# Neural-network predictions for possibly hypothetical materials (not first-principles results)

Crystal	Space group	Theory	Lowest plasma frequency [eV]
Ba$_3$Sb$_4$Sr$_8$	No. 12	ML-r²SCAN	0.65
Ca$_2$Nb$_3$GeGa$_4$	No. 115	ML-r²SCAN	1.67
Pd$_2$Ga$_4$ZrTh	No. 12	ML-r²SCAN	2.68
IrAu$_6$Zr	No. 123	ML-r²SCAN	3.64
GaNb$_4$Mg$_6$Ca$_8$Si$_2$	No. 11	ML-r²SCAN	1.21
Dy8FeCu2Te2S5	C2/m	ML-r2SCAN+rVV10	1.52
Cu$_2$ScZr$_3$Mg$_3$	No. 123	ML-r²SCAN	2.11
AlLi$_2$C	No. 160	ML-r²SCAN	2.30
Cr2In3Ni4O6	P4/mbm	ML-r²SCAN	1.08
Au$_2$Cu$_9$Y	No. 166	ML-r²SCAN	4.33
Ca2Cu12Zn5	R-3m	ML-r²SCAN	5.03
Co6Ge2Sb	P-62m	ML-r²SCAN	1.96
Sn$_2$PdTi$_8$	No. 71	ML-r²SCAN	1.36
Bi$_2$AgMgBa	No. 119	ML-r2SCAN+rVV10	3.01
Ba2CaNiTe2	Ibam	ML-r²SCAN	0.43
Sc$_3$P$_2$Al	No. 123	ML-r²SCAN	2.28